# Surrogate-model predictions for materials that may not exist

At the ML-r2SCAN level, Ni2Y3Zn4 in C2/m, no. 12 shows an absorptive part of the interband relative permittivity at 1.5 eV of 20.1. At the ML-r2SCAN level, Co4IrMn3 in I4/mmm, no. 139 shows an absorptive part of the interband relative permittivity at 1.5 eV of 25.5. According to ML-r2SCAN, Mn3Pd12Zn in P4/mmm has an absorptive part of the interband relative permittivity at 1.5 eV of 21.6. At the ML-r2SCAN level, Ca6HfPt6Zn5 in P4/mmm, no. 123 shows an absorptive part of the interband relative permittivity at 1.5 eV of 26.3. According to ML-r²SCAN+U, MnNa2OsS6 in I4/m, no. 87 has an absorptive part of the interband relative permittivity at 1.5 eV of 8.5. At the ML-r2SCAN level, CN2Ti6Zn3 in P3m1, no. 156 shows an absorptive part of the interband relative permittivity at 1.5 eV of 21.7. According to ML-r2SCAN, Al3Ca2Mn in P6_3/mmc, no. 194 has an absorptive part of the interband relative permittivity at 1.5 eV of 25.3. At the ML-r2SCAN level, Ge4Mn4Sr3 in I-43m, no. 217 shows an absorptive part of the interband relative permittivity at 1.5 eV of 18.8. According to ML-r2SCAN, ScGaNiRh in F-43m has an absorptive part of the interband relative permittivity at 1.5 eV of 13.9. At the ML-r2SCAN level, PtTaZn in Fmm2, no. 42 shows an absorptive part of the interband relative permittivity at 1.5 eV of 29.1. At the ML-r2SCAN level, TaSn2 in Fddd shows an absorptive part of the interband relative permittivity at 1.5 eV of 23.7. According to ML-r2SCAN, OsRu in Pmma, no. 51 has an absorptive part of the interband relative permittivity at 1.5 eV of 29.0. According to ML-r²SCAN+rVV10, AlBiSi2 in I4/mmm, no. 139 has an absorptive part of the interband relative permittivity at 1.5 eV of 24.0. At the ML-r2SCAN level, Ir2NiSc3 in Cmmm, no. 65 shows an absorptive part of the interband relative permittivity at 1.5 eV of 17.4. At the ML-r2SCAN level, B2Ba2CaIr3Li in R3m, no. 160 shows an absorptive part of the interband relative permittivity at 1.5 eV of 12.7. At the ML-r2SCAN level, Co2Ga4Ir4NiTa in P4mm, no. 99 shows an absorptive part of the interband relative permittivity at 1.5 eV of 27.4. According to ML-r2SCAN, AuB2Rh5Si2 in P4/mbm, no. 127 has an absorptive part of the interband relative permittivity at 1.5 eV of 23.7. At the ML-r2SCAN level, C3FeTaZr in P2_1/m, no. 11 shows an absorptive part of the interband relative permittivity at 1.5 eV of 22.9. According to ML-r2SCAN, ZnZrAu2 in Fm-3m has an absorptive part of the interband relative permittivity at 1.5 eV of 16.1. At the ML-r2SCAN level, MoPtVZn in F-43m, no. 216 shows an absorptive part of the interband relative permittivity at 1.5 eV of 34.9. At the ML-r2SCAN level, CaGe2LaRu2 in P4mm, no. 99 shows an absorptive part of the interband relative permittivity at 1.5 eV of 20.9. At the ML-r2SCAN level, Ca4LaMg5 in P4/mmm, no. 123 shows an absorptive part of the interband relative permittivity at 1.5 eV of 13.0. According to ML-r2SCAN, NiPd5Sc6 in Immm, no. 71 has an absorptive part of the interband relative permittivity at 1.5 eV of 7.1. According to ML-r2SCAN, LuHfC in P41212 has an absorptive part of the interband relative permittivity at 1.5 eV of 16.1. According to ML-r2SCAN, ThCuGe2 in P4/nmm has an absorptive part of the interband relative permittivity at 1.5 eV of 20.1. At the ML-r2SCAN level, InNi12Zn3 in P4/mmm, no. 123 shows an absorptive part of the interband relative permittivity at 1.5 eV of 29.7. According to ML-r2SCAN, Au6CrSi2 in C2/m, no. 12 has an absorptive part of the interband relative permittivity at 1.5 eV of 32.7. At the ML-r2SCAN level, Sc8Co in I4/mmm shows an absorptive part of the interband relative permittivity at 1.5 eV of 20.2. At the ML-r2SCAN level, Mg5Rh2Ga2 in C2/m shows an absorptive part of the interband relative permittivity at 1.5 eV of 19.0. According to ML-r2SCAN, Co2Rh in I4/mmm, no. 139 has an absorptive part of the interband relative permittivity at 1.5 eV of 31.9. According to ML-r2SCAN, C2GeSiV4 in P-6m2, no. 187 has an absorptive part of the interband relative permittivity at 1.5 eV of 27.1. At the ML-r2SCAN level, Ag21Be3Mg8 in R3m, no. 160 shows an absorptive part of the interband relative permittivity at 1.5 eV of 8.3.